# Predictions of a model fitted to DFT for possibly hypothetical materials (not first-principles results)

Within ML-DFT-r2SCAN, the ZrMo$_{5}$N$_{6}$(10-1) surface (space group No. 12) is found to have a surface energy γ of 1.33 J/m^2.
Al$_{2}$Cu$_{4}$PdPt (space group No. 129) was studied in ML-DFT-r2SCAN, where its E$_{form}$ equals -0.43 eV per atom.
Within ML-r2SCAN+rVV10 with HSE06 band edges, a TlInS$_{2}$(0001) (P6$_{3}$/mmc)/Sr$_{4}$P$_{2}$O(110) (I4/mmm) stack is found to have a valence band offset of TlInS$_{2}$ with respect to Sr$_{4}$P$_{2}$O of -0.40 eV.
Within ML-r2SCAN+rVV10, a-Ag$_{41}$Si$_{9}$Sb$_{11}$Se$_{39}$ (remark: a learned potential made the glass) is found to have a tensile modulus of 34.3 GPa.
a CaF$_{2}$(110) (Fm-3m)/CaWO$_{4}$(001) (I4$_{1}$/a) stack was studied in ML-r2SCAN+rVV10 with HSE06 band edges, where its valence band offset of CaF$_{2}$ with respect to CaWO$_{4}$ equals -1.48 eV.
the GaAs–CdS$_{0.75}$Te$_{0.25}$ heterointerface on a (110) InP substrate was studied in ML-HSE06 + SOC (remark: this method failed a lab check), where its valence band offset of GaAs with respect to CdS$_{0.75}$Te$_{0.25}$ equals 0.75 eV.
Within ML-r2SCAN+U, NiTi$_{2}$O$_{5}$ (space group No. 146) is found to have an E$_{form}$ of -2.79 eV per atom.
Rb$_{2}$K$_{2}$HgP$_{2}$ (space group No. 166) was studied in ML-r2SCAN+rVV10, where its rigidity modulus equals 7.1 GPa.
Within ML-DFT-r2SCAN, amorphous 66Al$_{2}$O$_{3}$·34Ga$_{2}$O$_{3}$ (remark: a learned potential made the glass) is found to have a per-atom formation energy of -2.81 eV per atom.
Within ML-r2SCAN+rVV10 with HSE06 band edges, Mo(110) on top of SnO$_{2}$(101) is found to have an electron barrier height of -0.31 eV.
Y$_{2}$Zr$_{2}$Ti$_{3}$Ga$_{8}$Co$_{3}$S (space group No. 115) was studied in ML-DFT-r2SCAN, where its E$_{form}$ equals -0.70 eV per atom.
SnGe$_{7}$F$_{32}$ (space group No. 217) was studied in ML-DFT-HSE06, where its estimated band gap E$_{g}$ equals 7.17 eV.
Within ML-DFT-r2SCAN, Mg2Ge5O12 (space group P-4n2) is found to have an electronic contribution to the dielectric constant of 3.19.
Tl9In3Sb3AsS12 (space group Pm) was studied in ML-DFT-r2SCAN, where its estimated band gap E$_{g}$ equals 1.16 eV.
Within ML-r2SCAN+D3, a-Ga$_{9}$Si$_{7}$Sb$_{4}$Se$_{80}$ (remark: a learned potential made the glass) is found to have an estimated E$_{g}$ (without band tails) of 1.42 eV.
The (30-1) surface of Hf2Zr4Ge2C2O3 (space group C2) was studied in ML-DFT-r2SCAN, where its surface energy γ equals 1.46 J/m^2.